Surrogate-model predictions

Task: estimate the surrogate HSE06 result for Sc(Si) diffusing via V(Si) in charge state +1 in SiC (4H).
Answer: migration energy 6.12 eV

Task: estimate the ML-predicted HSE06 result for Se migration by the interstitial mechanism in HfO2 in Pca21 (polar orthorhombic, charge -2).
Answer: kinetic barrier to long-range diffusion 1.12 eV

Task: estimate the ML-HSE06 result for Ge substituting for Al as a nearest neighbour of Te substituting for O in α-Al2O3.
Answer: fixed-charge binding energy (q = +2) 0.05 eV

Q: What does ML-predicted r²SCAN give for vanadium hopping between interstitial positions in zirconium dioxide (ZrO<sub>2</sub>) in P4<sub>2</sub>/nmc, #137 (tetragonal, charge state +3)?
A: The migration barrier is 2.12 eV.